Surrogate-model predictions for possibly hypothetical materials (not simulated directly)

HfCl in No. 166 was studied in ML-r2SCAN+rVV10, where its electronic DOS g(EF) equals 0.187 per eV per atom.

Within ML-r2SCAN, La2YScNi20Ir2 in No. 4 is found to have an electronic DOS g(EF) of 0.85 per eV per atom.